{"compound": "Hf₂CoIr", "space_group": "Fm3̄m, #225", "method": "ML-DFT (r2SCAN)", "plasma frequency [eV]": 3.97}
{"compound": "SrCa₃Cu", "space_group": "Pm3̄m, #221", "method": "ML-DFT (r2SCAN)", "plasma frequency [eV]": 3.31}
{"compound": "YCrRuAl₂", "space_group": "I4̄m2, #119", "method": "ML-DFT (r2SCAN)", "plasma frequency [eV]": 3.26}
{"compound": "Re₁₂Fe₁₇", "space_group": "P2/m, #10", "method": "ML-DFT (r2SCAN)", "plasma frequency [eV]": 2.27}